# Surrogate-model predictions for known or invented materials (not simulated directly)

We ran ML-r²SCAN on a neutral S vacancy in NaBa3CaSiS4 (I-4) (S-rich) and found that its defect formation energy is 4.96 eV.

We ran ML-r²SCAN on a neutral nickel vacancy in Ni5Ca2C3 (P4/mbm) (Ni-rich) and found that its defect formation energy is 1.37 eV.

When a neutral germanium vacancy in Al6Y3Ge7 (Cmcm) (Ge-rich) is calculated with ML-LDA, the defect formation energy is 0.71 eV.

We ran ML-r²SCAN on a neutral calcium vacancy in PtMgCaGe2 (C2/m) (Ca-rich) and found that its defect formation energy is 3.27 eV.

We ran ML-r2SCANh on a neutral O vacancy in PbWO4 (P2/c) (O-rich) and found that its defect formation energy is 4.85 eV.

When a neutral indium vacancy in In2Ba5Ge (I4/mcm) (In-rich) is calculated with ML-r²SCAN, the defect formation energy is 1.20 eV.

When a neutral palladium vacancy in Ni2PdLa (R-3m) (Pd-rich) is calculated with ML-PBEsol, the defect formation energy is 1.59 eV.

When a neutral tellurium vacancy in Sc2YCs3Te6 (C2/m) (Te-rich) is calculated with ML-r2SCAN+rVV10, the defect formation energy is 4.03 eV.

When a neutral oxygen vacancy in CaPbC2O6 (P2_1/c) (O-rich) is calculated with ML-r²SCAN, the defect formation energy is 4.35 eV.

We ran ML-r2SCAN+rVV10 on a neutral nitrogen vacancy in CuCaN (P4/nmm) (N-rich) and found that its defect formation energy is 2.12 eV.

We ran ML-r²SCAN on a neutral molybdenum vacancy in Al2CrMoB2 (Amm2) (Mo-rich) and found that its defect formation energy is 3.03 eV.

We ran ML-r²SCAN on a neutral S vacancy in AlMo4S8 (R3m) (S-rich) and found that its defect formation energy is 3.44 eV.

When a neutral oxygen vacancy in Ru4Nd3MgO12 (Pm) (O-rich) is calculated with ML-r²SCAN, the defect formation energy is 4.19 eV.

When a neutral Ga vacancy in Ga4V2O9 (C2/c) (Ga-rich) is calculated with ML-r2SCAN+U, the defect formation energy is 3.31 eV.

We ran ML-r²SCAN on a neutral lanthanum vacancy in La5Ge4 (Cmce) (La-rich) and found that its defect formation energy is 2.45 eV.

We ran ML-r²SCAN on a neutral sulfur vacancy in Nb3InS6 (R-3m) (S-rich) and found that its defect formation energy is 3.13 eV.